Surrogate-model predictions

formula; method; remark; result
P-3m1 Ni2In3(10-10) on Pm-3m Ti3InN(111); estimated r2SCAN+rVV10; -; work of separation per unit area 3.12 J m⁻²
CsCl-type SmRh(111) on top of orthorhombic Ag2BaSnS4(100); estimated r2SCAN+rVV10; this method failed a lab check: work of separation; work of separation per unit area 2.33 J m⁻²
R-3m BaSiF6(10-10) on I-42m Zr3GeO8(001); estimated r2SCAN+rVV10; -; work of separation per unit area 0.46 J m⁻²
hexagonal PtSb(10-11) on top of cubic RbBr(100); estimated r2SCAN+rVV10; this method failed a lab check: work of separation; work of separation per unit area 0.41 J m⁻²
tetragonal BaTiO3(100) on top of tetragonal LaOF(100); estimated r2SCAN+rVV10; -; work of separation per unit area 2.04 J m⁻²
V(110) coating on MgWO4(−111); estimated r2SCAN+rVV10; this method failed a lab check: a work of adhesion's change between two substrates; interface separation energy 2.88 J m⁻²
trigonal Ta2C(0001) on top of TaN(11-20) (P-62m); estimated r2SCAN+rVV10; -; work of separation per unit area 4.73 J m⁻²
Im-3m Nb(110) on P42/mnm SnO2(100); estimated r2SCAN+rVV10; this method failed a lab check: work of separation; work of separation per unit area 4.41 J m⁻²
Cmcm FeAl6(001) on Cmcm Hf3AlN(001); estimated r2SCAN+rVV10; -; work of separation per unit area 3.02 J m⁻²
fcc Ni(111) on top of tetragonal Ba2Nb5O9(001); estimated r2SCAN+rVV10; -; work of separation per unit area 1.94 J m⁻²
cubic HfRu(110) on top of orthorhombic Ti6Ge5(110); estimated r2SCAN+rVV10; -; work of separation per unit area 3.62 J m⁻²
cubic TaC(100) on top of β′-NbRu(110); estimated r2SCAN+rVV10; -; work of separation per unit area 3.62 J m⁻²
cubic MgAl2O4(100) on top of cubic BaO(100); estimated r2SCAN+rVV10; -; work of separation per unit area 1.62 J m⁻²
β-ZrMo2O8(20-1) on top of rhombohedral NaTmS2(0001); estimated r2SCAN+rVV10; -; work of separation per unit area 0.6 J m⁻²
cubic Na2S(111) on top of cubic GaAs(111)A; estimated r2SCAN+rVV10; -; work of separation per unit area 0.52 J m⁻²
tetragonal Ta5Si3(101) on top of α-Cr2O3(01-12); estimated r2SCAN+rVV10; this method failed a lab check: work of separation; work of separation per unit area 2.8 J m⁻²
cubic ErSb(100) on top of cubic TaC(100); estimated r2SCAN+rVV10; -; work of separation per unit area 1.42 J m⁻²
monoclinic BiVO4(110) on top of trigonal Se(10-10); estimated r2SCAN+rVV10; -; work of separation per unit area 0.3 J m⁻²
cubic NdSe(100) on top of hexagonal C(0001); estimated r2SCAN+rVV10; -; work of separation per unit area 0.42 J m⁻²
tetragonal SrGa4(112) on top of cubic CaSe(100); estimated r2SCAN+rVV10; this method failed a lab check: work of separation; work of separation per unit area 0.72 J m⁻²
cubic LaPb3(110) on top of orthorhombic NiSi(001); estimated r2SCAN+rVV10; -; work of separation per unit area 2.19 J m⁻²
rhombohedral Y2C(10-14) on top of C15 NdPt2(110); estimated r2SCAN+rVV10; -; work of separation per unit area 2.94 J m⁻²
Sr(111) coating on SrMoO3(110); estimated r2SCAN+rVV10; this method has passed no lab check, and failed one on pairs that react; interface separation energy 1.55 J m⁻²
Pm-3m MgAu(111) on P6/mmm ThNi2(0001); estimated r2SCAN+rVV10; -; work of separation per unit area 2.72 J m⁻²